A machine-learned model estimated all of the following values to approximate the stated functional; they are not calculations or measurements. Some random noise has been added.

The ML-estimated DFT-HSE06 value of the pair binding energy (positive means attraction) for neutral pair from neutral constituents for a H atom occupying an O lattice site neighboring a Sr atom occupying a Sn lattice site (H$_{\mathrm{O}}$–Sr$_{\mathrm{Sn}}$) in rutile stannic oxide is 1.90 eV.
Within ML-estimated DFT-HSE06, the binding energy (neutral pair from neutral constituents, isolated defects minus complex) for the (B_i–Na_i) defect complex in zinc-blende SZn comes to 1.5 eV.
The ML-estimated DFT-HSE06 data give the pair binding energy (energy of the isolated neutral defects minus that of the neutral pair) for a single vanadium adatom and the B-on-Mo substitution on neighbouring sites in MoS2 monolayer as about 4.72 eV.
The entry for the H_{As}–Sc_{Al} complex in AlAs records the ML-estimated DFT-HSE06 pair binding energy (> 0 is attractive) for neutral defects as about 0.95 eV.
Next is Cr in an interstitial position next to Cu at the Ca position in cubic CaF2, where ML-estimated DFT-HSE06 puts the pair binding energy for neutral defects (energy released on pairing) at 7.8 eV.
Evaluating the binding energy of the complex (neutral defects, positive if bound) for Na_i-Se_O in cubic Y2O3 (No. 206) with ML-estimated DFT-HSE06 gives -0.14 eV.
The pairing energy (neutral pair from neutral constituents, positive means attraction) that ML-estimated DFT-HSE06 assigns to Zr(La)–Sb(O) in hexagonal La2O3 (P-3m1) is about 3.4 eV.
For a system consisting of O on S's site next to interstitial N in 2H-WS2 (P63/mmc), the ML-estimated DFT-HSE06 pair binding energy (positive means attraction) for neutral defects is -0.1 eV.
The ML-estimated DFT-HSE06 complex binding energy for neutral pair from neutral constituents (energy released on pairing) for the hydrogen-copper pair (H_Se–Cuᵢ) in 2H-WSe₂ is about 1.3 eV.
When Pd on Sn's site next to interstitial Au in alpha-SnO (P4/nmm) is treated with ML-estimated DFT-HSE06, the binding energy Eb for neutral defects (> 0 is attractive) is 0.81 eV.
Based on ML-estimated DFT-HSE06, the complex binding energy (neutral defects, positive means attraction) for a complex of zinc incorporated on the zirconium sublattice and antimony incorporated on the zirconium sublattice (Zn<sub>Zr</sub>–Sb<sub>Zr</sub>) in baddeleyite (zirconium(IV) oxide) is estimated at about 4.2 eV.
